Approximate values from a learned model for possibly hypothetical materials (not simulated directly):

ML-r²SCAN run on amorphous La48Si45Ta7 oxide (remark: a learned potential made the glass) finished: estimated Eg including tail states = 4.4 eV
ML-r²SCAN+rVV10 run on La2CCl2(01-13) in P-3m1, no. 164 finished: ionization potential (IP) = 4.3 eV
ML-r²SCAN and r²SCAN+rVV10 run on K2AgCl3 in Pnma, no. 62 finished: static relative permittivity = 5.8
ML-r²SCAN, quasi-harmonic to first order run on ScNO4 in P2/c finished: direction-averaged linear expansion coefficient αL(300 K) computed with the r2SCAN functional = 14 ×10⁻⁶ K⁻¹
ML-r²SCAN with hybrid band edges run on a-Si0.9Sm0.1O1.95 deposited on 1L WS2 (remark: a learned potential made the glass; this method failed a lab check; 4f levels left out) finished: conduction band offset (insulator relative to the semiconductor) = 2.5 eV
ML-GGA-PBEsol run on Ni2RhTi in P21/m, no. 11 finished: estimated band gap = 0.0 eV
ML-r²SCAN+rVV10 run on BaTeF6 in R-3m, no. 166 finished: estimated band gap = 4.2 eV
ML-r²SCAN run on Zr3NbCSe2N3 in Immm, no. 71 finished: estimated band gap = 0.0 eV
ML-HSE06 + SOC run on CdS0.125Se0.875/AlAs0.5Sb0.5 on InP(001) (remark: this method failed a lab check) finished: electron barrier from the first layer into the second layer = 1.1 eV
ML-r²SCAN run on a-ZrO2–crystalline HfZrN2 interface, with 4.5 interfacial O atoms per nm² (remark: a learned potential made the glass) finished: unrelaxed interfacial separation energy per unit area = 5.3 J/m2
ML-r²SCAN run on Li3SrTcN3 in R-3, no. 148 finished: effective mass of electrons = 2.1 mₑ
ML-r²SCAN+rVV10 run on Ca2ScAgAsBr5 in Cm, no. 8 finished: estimated band gap = 1.3 eV
ML-r²SCAN run on Tm3SiSbMo2O14 in P21/c, no. 14 finished: hole effective mass = 11 mₑ
ML-r²SCAN+rVV10 with HSE06 band edges run on SrO(001)–In(101) interface finished: n-type barrier height = 1.8 eV
ML-vdW-DF3-opt2 run on SiTeSe4 in P21/c finished: formation energy from the elements = -0.2 eV per atom
an ML model of the study of adsorption in HSE06+D4 (starting from r²SCAN's structures) run on ZrCrN2 in R-3m, (0001) surface finished: E_ads(S) from HSE06+D4 = -2.3 eV
ML-r²SCAN run on amorphous Al75Zr6B19 (remark: a learned potential made the glass; the modulus is about 15% above a fully relaxed glass's) finished: modulus of elasticity = 107 GPa
ML-r²SCAN run on Ti2N in I41/amd, no. 141 finished: average linear thermal expansion coefficient at room temperature = 5 ×10⁻⁶ K⁻¹
ML-r²SCAN run on V2Co9Al in P63/mmc finished: estimated band gap = 0.0 eV
ML-HSE run on Cs3K6In3Br8Cl4 in P21/c, no. 14 finished: estimated band gap = 3.7 eV
ML-r²SCAN+rVV10 with HSE06 band edges run on monolayer PtTe2 on As(0001) (remark: this method failed a lab check) finished: n-type barrier height = 0.4 eV
ML-r²SCAN+rVV10 run on monolayer Sb2Te3 on PdTe2 finished: unrelaxed separation energy per unit area = 0.3 J/m2
ML-r²SCAN run on BaIn6Sn in P4/mmm, no. 123 finished: unscreened plasma frequency = 4.8 eV
ML-GGA-PBEsol run on Na2Sm2Te3P4S9 in P-1, no. 2 finished: bulk elastic modulus = 20 GPa
ML-RPBE run on DyHf4N6 in C2/m, (20-1) surface finished: RPBE ΔE_ads(*N) = 0.6 eV
ML-r²SCAN+rVV10 run on amorphous (Al2O3)0.44(B2O3)0.34(Y2O3)0.22 (remark: a learned potential made the glass) finished: modulus of elasticity = 102 GPa
ML-r²SCAN run on amorphous Si0.55Al0.39B0.06O0.71N0.71 (remark: a learned potential made the glass) finished: εs = 8
ML-GGA-PBEsol run on YWC2(001) in Pnma, no. 62 finished: electron work function = 4.6 eV
ML-r²SCAN run on AgZn2InS4(100) in I-42m, no. 121 finished: ionization potential (IP) = 6.1 eV
ML-r²SCAN run on Mn in I-43m, no. 217, dilute limit of Sr doping finished: dissolution energy from the elemental solute = 2.5 eV
ML-r²SCAN+rVV10 run on Ti(10-10)/NiSi2(111) stack (remark: this method failed a lab check) finished: ideal work of separation (W_sep) = 4.0 J/m2
ML-r²SCAN run on Ca5Si2N6 in P212121, no. 19 finished: effective mass of electrons = 0.5 mₑ